Estimates, from a fitted model

For each compound: ML-estimated high-frequency dielectric constant; ML-estimated band gap [electronvolts]; ML-estimated bulk modulus [GPa]
CaAs₂S₂ | 7.2, 1.7, 39
NiAlY₃O₇ | 3.8, 3.8, 160
Ba2Be2Fe12O22 | 4.8, 2.0, 130
AlTaO₃.₉₉S₀.₀₁ | 3.9, 5.0, 200
Al₀.₉₂Ga₀.₀₈N | 4.2, 5.8, 210
CuMnLa₂O₆ | 6.7, 1.0, 150
NbNa₃Br₃Cl₅ | 3.1, 2.6, 14
Ba₀.₉₈Sr₀.₀₂P₂ | 9, 1.1, 39
SN₂O₆ | 2.5, 4.3, 10
In0.15Ga0.85N | 5.2, 2.8, 180
Hg₃Rb₂S₃O₁₀ [Pnma] | 3.2, 3.9, 30
Li₀.₂₅Na₀.₇₅NbGeO₅ [Pnma] | 3.7, 3.9, 80
Mo₀.₀₃Ti₀.₉₇Se₂ | 15, 0.07, 38
K₂GeBr₆ | 3.5, 2.5, 14
Zr₃Cs₄Te₁₄ | 9, 1.0, 21
LiBr0.1I0.9 | 3.7, 5.8, 21
CaY2O4 | 3.8, 5.7, 120
AgYSe₂ | 7.2, 1.9, 54
Ca₀.₀₃ScMn₀.₀₅Cu₀.₉₅O₂ | 5.0, 3.8, 150
GeC | 7.3, 2.6, 200
Na₀.₉₆Li₀.₀₄I | 3.1, 5.7, 16
ZnNa₂GeSe₄ | 5.6, 2.4, 29
CaFe4P12 | 19, 0.25, 150
TaSiAgO₅ | 3.9, 3.9, 110